| Compound | Symmetry | Case | Functional | Remark | Ionisation energy [eV] |
|---|---|---|---|---|---|
| RbFeGeSeS₃ | R3̄ | (0001) surface plane | ML-r2SCAN meta-GGA | - | 4.75 |
| KTaSiO₅ | P2₁/c | (111̄) surface plane | ML-r2SCAN meta-GGA | - | 5.76 |
| NaLiCdGeO₄ | Pc | (110) surface plane | ML-r2SCAN meta-GGA | - | 5.62 |
| Fe2TiO5 | C2/c | (10-1) surface | ML-r2SCAN meta-GGA | - | 6.64 |
| Sc₂Ge₂O₇ (scandium pyrogermanate) | C2/m | (110) surface plane | ML-r2SCAN+rVV10 | - | 7.70 |
| barium lead sulfide BaPb₂₆S₂₇ | Fm3̄m | (100) surface plane | ML-r2SCAN meta-GGA | - | 4.56 |
| Sr9Cd3Ni2Pb6O20 | Pm | (001) surface | ML-r2SCAN meta-GGA | - | 3.97 |
| NaScSi | P4/nmm | (001) surface | ML-r2SCAN+rVV10 | - | 2.67 |
| Gd4Hf3O12 | R3 | (10-11) surface | ML-r2SCAN meta-GGA | - | 5.95 |
| Ca₂NdSbO₆ | P2₁/c | (001) surface plane | ML-r2SCAN meta-GGA | 4f levels left out | 4.98 |
| NaGaSiS4 | R-3 | (10-14) surface | ML-r2SCAN meta-GGA | - | 6.10 |
| beryllium zinc gallium chloride BeZn₃Ga₂Cl₁₄ | P1̄ | (010) surface plane | ML-r2SCAN meta-GGA | - | 8.13 |
| Rb₃SbSe₄ | R3c | (112̄0) surface plane | ML-r2SCAN+rVV10 | - | 4.11 |
| calcium ruthenium chloride Ca₂RuCl₆ | R3̄ | (0001) surface plane | ML-r2SCAN+rVV10 | - | 6.00 |
| yttrium bismuth magnesium oxide YBiMg₆O₉ | P2₁/m | (011) surface plane | ML-r2SCAN meta-GGA | - | 4.64 |
| Y₃BO₆ (yttrium oxyborate) | Cmc2₁ | (110) surface plane | ML-r2SCAN meta-GGA | - | 5.42 |
| Be₃Se₂S | Cmc2₁ | (221) surface plane | ML-r2SCAN+rVV10 | - | 6.51 |
| AsO(SeO3) | P21/c | (100) surface | ML-r2SCAN meta-GGA | - | 7.65 |
| Rb₂In₂As₂O | Cmcm | (001) surface plane | ML-r2SCAN meta-GGA | - | 2.87 |
| Cs₃Bi₂I₆Br₃ | P3̄m1 | (0001) surface plane | ML-r2SCAN+rVV10 | - | 6.19 |
| sodium calcium oxide Na₂Ca₂O₃ | P2₁/c | (102̄) surface plane | ML-r2SCAN meta-GGA | - | 3.26 |
| MgSc2B5C2N7 | P1 | (-121) surface | ML-r2SCAN+rVV10 | - | 4.36 |
| Mg2V3Bi5O14 | Pm | (101) surface | ML-r2SCAN+rVV10 | - | 3.68 |
| Hg₃(AsO₄)Br | P2₁3 | (110) surface plane | ML-r2SCAN meta-GGA | - | 6.91 |